MgZr4N5 (R-3m), Zr and Mg on each other's sites, charge: 0 / ML-DFT (r2SCAN) / energy cost of swapping two nearby atoms: -0.13 eV
CuGaTe2 (I-42d), Ga and Cu on each other's sites, charge: 0 / ML-DFT (r2SCAN) / energy cost of swapping two nearby atoms: 0.66 eV
ScAl₂Ge₂ (P-3m1), Al and Ge on each other's sites, charge: 0 / ML-DFT (r2SCAN) / energy cost of swapping two nearby atoms: 1.42 eV
Eu₃IrC₄ (C2/m), C and Ir on each other's sites, charge: 0 / ML-DFT (r2SCAN) / energy cost of swapping two nearby atoms: 2.56 eV